Output of a DFT surrogate for real and hypothetical materials.

At the ML-hybrid DFT (HSE06) level, ordered Na₀.₄Li₀.₆GaCo₄O₈ [C2/c, monoclinic] shows an estimated VBM–CBM gap of 3.60 eV.
According to ML-hybrid DFT (HSE06), SrUO₂(SeO₃)₂ [P1̄, triclinic] has an estimated VBM–CBM gap of 3.84 eV.
According to ML-hybrid DFT (HSE06), ordered Cs₀.₅Na₀.₅SnP [P2₁/m, monoclinic] has an estimated VBM–CBM gap of 1.28 eV.
At the ML-DD-RSH-CAM with spin-orbit coupling level, ordered Mg₀.₂₅Cd₀.₇₅Te [Amm2, orthorhombic] shows an estimated VBM–CBM gap of 2.07 eV.
At the ML-hybrid DFT (HSE06) level, Na₂TmWO₄(PO₄) [Ibca, orthorhombic] (remark: 4f levels left out) shows an estimated VBM–CBM gap of 6.56 eV.
At the ML-DD-r2SCANH with spin-orbit coupling level, Mg₆Cd₆Sb₁₂AuP₂₃ [P1, triclinic] shows an estimated VBM–CBM gap of 0.91 eV.
According to ML-QSGW, MgV9HgTe9Se [R3m] has an estimated VBM–CBM gap of 1.25 eV.
According to ML-hybrid DFT (HSE06), BiO(SbO4) [P21/m] has an estimated VBM–CBM gap of 1.53 eV.
At the ML-hybrid DFT (HSE06) level, ordered CuSn₀.₅Si₀.₅S₂ [P3₁21, trigonal] shows an estimated VBM–CBM gap of 2.25 eV.
At the ML-hybrid DFT (HSE06) level, NiZr2Se4 [Fd-3m] shows an estimated VBM–CBM gap of 0.04 eV.
At the ML-hybrid DFT (HSE06) level, SiBrCl₂ [C2/m, monoclinic] shows an estimated VBM–CBM gap of 5.83 eV.
According to ML-hybrid DFT (HSE06), AgNiVO₄ [Pnma, orthorhombic] has an estimated VBM–CBM gap of 3.49 eV.